Surrogate-model predictions

With ML-predicted r2SCAN+rVV10, we obtain for hexagonal NiAs(10-10) grown on trigonal GaAsO4(01-12) (remark: this method failed a lab check: work of separation) an interface separation energy of 0.6 J/m2.
With ML-predicted r2SCAN+rVV10, we obtain for the W(110)/TiAl-terminated Ti3AlN(111) interface (remark: this method has passed no lab check, and failed one on pairs that react) a work of interfacial separation per unit area of 5.5 J/m2.
Calculations on Pm-3n V3Sn(110) on P21/c Ba3As14(010) with ML-predicted r2SCAN+rVV10 (remark: this method failed a lab check: work of separation) yield an interface separation energy of 3.5 J/m2.
Calculations on cubic ScSe(100) grown on orthorhombic Ag2SiO3(001) with ML-predicted r2SCAN+rVV10 (remark: this method failed a lab check: work of separation) yield an interface separation energy of 2 J/m2.
Calculations on rhombohedral Ga2O3(10-11) grown on rhombohedral BaSnF6(01-12) with ML-predicted r2SCAN+rVV10 yield an interface separation energy of 1 J/m2.
Calculations on AlB2-type ThNi2(10-10) grown on cubic Nb3Pt(110) with ML-predicted r2SCAN+rVV10 yield an interface separation energy of 5.1 J/m2.
Calculations on the Ba(110)/corundum-structured Al2O3(11−20) interface with ML-predicted r2SCAN+rVV10 (remark: this method failed a lab check: a work of adhesion's change between two substrates) yield a work of interfacial separation per unit area of 1.3 J/m2.
Calculations on Fm-3m ThSe(100) on R3m GeTe(11-20) with ML-predicted r2SCAN+rVV10 (remark: this method failed a lab check: work of separation) yield an interface separation energy of 1.2 J/m2.
With ML-predicted r2SCAN+rVV10, we obtain for CsCl-type SmRh(110) grown on trigonal La2O3(01-11) (remark: this method failed a lab check: work of separation) an interface separation energy of 1.4 J/m2.
Calculations on Chevrel-phase Mo3Te4(11-20) grown on hexagonal Hf(0001) with ML-predicted r2SCAN+rVV10 yield an interface separation energy of 2.2 J/m2.
Calculations on I4/mcm Pt3Ge(101) on P6/mmm LaZn5(11-21) with ML-predicted r2SCAN+rVV10 yield an interface separation energy of 3.4 J/m2.
Calculations on P63/mmc Ti2InN(0001) on R-3c AlF3(0001) with ML-predicted r2SCAN+rVV10 (remark: this method failed a lab check: work of separation) yield an interface separation energy of 1.9 J/m2.
With ML-predicted r2SCAN+rVV10, we obtain for the Be(0001)/CdF2(111) interface (remark: this method failed a lab check: a work of adhesion's change between two substrates) a work of interfacial separation per unit area of 0.8 J/m2.
Calculations on C49 ZrSi2(010) grown on cubic SrN2O6(100) with ML-predicted r2SCAN+rVV10 (remark: this method failed a lab check: work of separation) yield an interface separation energy of 2.9 J/m2.
With ML-predicted r2SCAN+rVV10, we obtain for cubic CoAl(100) grown on hexagonal Hf(0001) an interface separation energy of 6.5 J/m2.
Calculations on the K(110)/Nb2C(01−12) interface with ML-predicted r2SCAN+rVV10 (remark: this method has passed no lab check, and failed one on pairs that react) yield a work of interfacial separation per unit area of 0.8 J/m2.
With ML-predicted r2SCAN+rVV10, we obtain for β-W(110) grown on tetragonal NbAs(001) an interface separation energy of 5 J/m2.
Calculations on orthorhombic Ru2Si(100) grown on spinel MgIn2S4(100) with ML-predicted r2SCAN+rVV10 (remark: this method failed a lab check: work of separation) yield an interface separation energy of 2.2 J/m2.
Calculations on R-3m RbPrSe2(0001) on I-42d AgAlTe2(101) with ML-predicted r2SCAN+rVV10 yield an interface separation energy of 0.3 J/m2.
Calculations on P213 RhSi(100) on Cmcm TaB(010) with ML-predicted r2SCAN+rVV10 yield an interface separation energy of 4.8 J/m2.
With ML-predicted r2SCAN+rVV10, we obtain for orthorhombic VB(010) grown on rhombohedral RbLuSe2(10-14) (remark: this method failed a lab check: work of separation) an interface separation energy of 1.2 J/m2.
With ML-predicted r2SCAN+rVV10, we obtain for the Sr(111)/CeO2(110) interface (remark: this method failed a lab check: a work of adhesion's change between two substrates) a work of interfacial separation per unit area of 2.2 J/m2.
Calculations on bcc Li(111) grown on γ′-Cu3Al(001) with ML-predicted r2SCAN+rVV10 yield an interface separation energy of 2 J/m2.
Calculations on orthorhombic IrSi(101) grown on cubic BaS(100) with ML-predicted r2SCAN+rVV10 (remark: this method failed a lab check: work of separation) yield an interface separation energy of 0.8 J/m2.
With ML-predicted r2SCAN+rVV10, we obtain for Pm-3m FeRh(111) on R-3m Y2C(0001) an interface separation energy of 3.2 J/m2.
With ML-predicted r2SCAN+rVV10, we obtain for cubic GaAs(110) grown on perovskite LaRhO3(001) an interface separation energy of 1.8 J/m2.
Calculations on cubic Laves phase NdPt2(110) grown on C-type Dy2O3(110) with ML-predicted r2SCAN+rVV10 (remark: this method failed a lab check: work of separation) yield an interface separation energy of 1.9 J/m2.
With ML-predicted r2SCAN+rVV10, we obtain for thortveitite-type Lu2Si2O7(110) grown on hexagonal BN(0001) an interface separation energy of 0.3 J/m2.
Calculations on Im-3m W(110) on R-3m PdCoO2(01-12) with ML-predicted r2SCAN+rVV10 yield an interface separation energy of 3.8 J/m2.
With ML-predicted r2SCAN+rVV10, we obtain for the Fe(110)/Y2O3(110) interface (remark: this method failed a lab check: a work of adhesion's change between two substrates) a work of interfacial separation per unit area of 1.2 J/m2.
With ML-predicted r2SCAN+rVV10, we obtain for Pm-3m NbRh3(110) on R-3m Bi2Te3(0001) (remark: this method failed a lab check: work of separation) an interface separation energy of 2.2 J/m2.
With ML-predicted r2SCAN+rVV10, we obtain for monoclinic Ni3Sn4(100) grown on tetragonal Ba4Sb2O(001) (remark: this method failed a lab check: work of separation) an interface separation energy of 1.5 J/m2.